{"formula": "As₂K₃Te₄", "sg": "P2₁/c, No. 14", "case": "O replacing Te (OTe), Δμ at the growth limit of lowest defect ΔH_f", "xc": "ML-r2SCAN+rVV10 with HSE06 band edges", "remark": "further charges may be stable", "formation energy with Fermi level at valence band top (charge +1) [eV]": 0.84}
{"formula": "F₄SeTl₂", "sg": "Fmmm, No. 69", "xc": "ML-r2SCAN+U", "hole density of states mass [m_e]": 2.09}
{"formula": "Al₂Ga₆HfRh₄Y₇", "sg": "P-3m1, No. 164", "xc": "ML-r2SCAN meta-GGA", "resistivity times mean free path along best axis [×10⁻¹⁶ Ω m²]": 20.1}
{"formula": "Na₂PaScTe₄", "sg": "Pm, No. 6", "xc": "ML-r2SCAN+rVV10", "reflectance (550 nm) [%]": 25.2}
{"formula": "Ag3Co5", "sg": "Cmmm", "xc": "ML-r2SCAN meta-GGA", "lead of parallel spins over the best other order [meV per magnetic atom]": 20}
{"formula": "IrV₂", "sg": "Cmmm, No. 65", "xc": "ML-r2SCAN meta-GGA", "least unscreened plasma energy over polarisations [eV]": 3.63}
{"formula": "GeN₂NiSc₄", "sg": "P-6m2, No. 187", "xc": "ML-r2SCAN meta-GGA", "elastic constant (C44) [GPa]": 74.5}
{"formula": "BeLa₂NiO₆", "sg": "R-3, No. 148", "xc": "ML-r2SCAN+U", "electron polaron mass [m_e]": 1.60}
{"formula": "Co₃Pt₂Zr", "sg": "P4/mmm, No. 123", "xc": "ML-r2SCAN meta-GGA", "interband ε2 (1 eV)": 42.5}
{"formula": "In₃Lu₂Na₅O₄₀W₁₀", "sg": "P-3m1, No. 164", "xc": "ML-r2SCAN meta-GGA", "predicted least direct gap slope with log volume [eV]": -0.13}
{"formula": "Pd6Ag2Ba", "sg": "P-62m", "xc": "ML-r2SCAN meta-GGA", "reflectance (450 nm) [%]": 49.8}
{"formula": "LaCu13Bi3PO13", "sg": "P4/nmm", "xc": "ML-r2SCAN+U", "size of the spin polarisation at Fermi level [%]": 8.1}
{"formula": "B₂NiO₆Si", "sg": "C2/c, No. 15", "xc": "ML-r2SCAN+U", "Debye temperature [K]": 949}
{"formula": "Nb₂ReTa₂Ti₄", "sg": "P-1, No. 2", "xc": "ML-r2SCAN meta-GGA", "reflectance (450 nm) [%]": 50.8}
{"formula": "TiCoGe2", "sg": "Pbam", "xc": "ML-r2SCAN meta-GGA", "size of the spin polarisation at Fermi level [%]": 0.1}
{"formula": "CuSn₆Y₂", "sg": "Cmmm, No. 65", "xc": "ML-r2SCAN meta-GGA", "Poisson ratio": 0.254}